Rough figures, taken from calculations and perturbed at random

compound  symmetry  system  functional  remark  result
baddeleyite-type HfO2  -  hafnium-site tin paired with hafnium-site strontium (Sn_Hf–Sr_Hf)  approximate HSE06  the host may rearrange around Sn_Hf–Sr_Hf(0)  charge-state transition level (0/2-) referenced to the VBM 1.06 eV
3C-SiC  F-43m  C vacancy  approximate HSE06  -  charge-state transition level (1+/0) referenced to the VBM 2.17 eV
AlN  -  aluminum-site calcium paired with aluminum-site silicon (Ca_Al–Si_Al)  approximate HSE06  -  charge-state transition level (1+/0) referenced to the VBM 0.77 eV